Surrogate-model predictions

According to ML-predicted HSE06, a complex of calcium at a hafnium site and substitutional calcium on the hafnium sublattice in monoclinic HfO2 has an association energy for Ca_Hf(0) + Ca_Hf(0) + h⁺ → Ca_Hf–Ca_Hf(+1) of 0.81 eV.
According to estimated HSE06, S on C's site next to interstitial O in 3C-SiC has an energy gain upon S_C(+2) + O_i(0) → S_C–O_i(+2) of -0.17 eV.